Al3Sc(111) on BN(110) (zinc blende structure)
functional: ML-r2SCAN+rVV10 with HSE06 band edges
electron Schottky barrier: 2.7 eV

VAu2 on β-Ga2O3(001)
functional: ML-r2SCAN
specific interface energy γ$_{i}$: 0.8 J m⁻²

trigonal Al$_{2}$N$_{2}$Ti$_{3}$V [P3m1]
functional: ML-r2SCAN
bulk modulus B: 167 GPa

NaTaO$_{3}$(001) covered by Zn(0001)
functional: ML-r2SCAN+rVV10 with HSE06 band edges
electron Schottky barrier: 0.1 eV

interface of KTa$_{0.75}$Sb$_{0.25}$O$_{3}$ with KNbO$_{3}$ on a (001) PbSnO$_{3}$ substrate
functional: an ML model of a dielectric-dependent hybrid with spin–orbit coupling
remark: this method failed a lab check
conduction band discontinuity ΔE$_{c}$ (positive if higher in the second layer): -0.8 eV

Ni(100)/monolayer α-In$_{2}$Se$_{3}$ (octahedral In down) junction
functional: ML-r2SCAN+rVV10
W$_{ad}$ (unrelaxed): 4.3 J m⁻²

monoclinic AlGaO$_{3}$ [C2/m], substitutional Mg impurity at the Ga site
functional: ML-r2SCAN with HSE06 band edges
remark: further charges may be stable
acceptor ionization energy (0/−): 1.5 eV

monoclinic CaS$_{6}$Sc$_{26}$Se$_{7}$Si$_{7}$ [C2/m]
functional: ML-r2SCAN+rVV10
remark: without LO-TO splitting
highest phonon wavenumber at q = 0 (without LO–TO splitting): 408 cm-1

Ag2In2SeS3 [P1]
functional: ML-HSE06
electronic dielectric constant: 6.1

monoclinic BeSe$_{2}$Zn [Pm]
functional: ML-r2SCAN
hole mass: 0.6 m_0

triclinic IrMoO$_{8}$Sn$_{4}$ [P-1]
functional: ML-r2SCAN+U
predicted bandgap energy: 0.7 eV

tetragonal CaF$_{4}$Li$_{2}$ [I422]
functional: ML-r2SCAN+rVV10
modulus of elasticity in shear: 33 GPa

orthorhombic BaIn$_{3}$Lu$_{7}$O$_{16}$ [Cmc2$_{1}$]
functional: ML-HSE06
electronic dielectric constant: 3.8

CaInAlSe4 [I-4]
functional: ML-r2SCAN
high-frequency dielectric constant ε$_{∞}$ (r2SCAN): 5.2

ω-Ti, dilute limit of Pt doping
functional: ML-r2SCAN
ΔH$_{sol}$ (elemental solute reference): -1.8 eV

trigonal BaIrO$_{6}$Rh [P-31c]
functional: ML-HSE06
predicted bandgap energy: 0.7 eV